{"compound": "rhombohedral tellurium", "space_group": "R-3m", "system": "Os in dilute solid solution", "method": "ML-r2SCAN+rVV10", "heat of solution from its element [eV]": 1.4}
{"compound": "melt-quenched amorphous 76Bi2O3–18P2O5–6Al2O3 (mol%)", "method": "ML-r²SCAN", "remark": "a learned potential made the glass", "static dielectric constant": 22}